According to ML-DFT-PBEsol, Ca3Cu2Bi2 (111) [Cmmm, No. 65] has a surface formation energy of 0.65 J/m2.

According to ML-DFT (r2SCAN), Ra3Ir(CN)3 [P6_3/m, No. 176] has an isotropic average of the lattice thermal conductivity tensor at 300 K without isotopic disorder (phonon Boltzmann equation, r2SCAN meta-GGA) of 1.98 W/(m K).

At the ML-r2SCAN+rVV10 level, 1L WSSe (Se side down)/Hf(10-10) shows an ideal work of separation (unrelaxed) of 1.50 J/m2.

According to ML-r2SCAN+rVV10, CsLuCl4 [Pbcn, No. 60] (at 300 K) has an isotopically pure lattice thermal conductivity of 0.50 W/(m K).

According to ML-r2SCAN with HSE06 band edges, La on a c-BN(001) substrate (remark: this method failed a lab check) has an E_c − E_F at the interface of 3.59 eV.

According to ML-r2SCAN, without spin-orbit coupling, over all directions, NH4GaSiO4 [Pna2_1, No. 33] has an average electron effective mass of 0.47 m0.

According to ML-r2SCANh, Sr3Ca3Ta4O16 [C2/m, No. 12] (remark: without LO-TO splitting) has a highest optical phonon frequency at Γ of 878 cm^-1.

At the ML-r2SCAN+rVV10 level, non-crystalline Ge44As25Te25Sb6 (remark: a learned potential made the glass) shows a mass density of 5.38 g/cm³.